At the ML-r2SCAN level, U2TeWO12 (P2_1/c, #14) shows a mean electron effective mass of 13.7 electron masses.